Estimates, from a fitted model

Chapter 3 focuses on Sr<sub>3</sub>In<sub>0.48</sub>Co<sub>1.52</sub>O<sub>6</sub> [No. 167], with an ML-estimated c-axis length of 21.72 Å.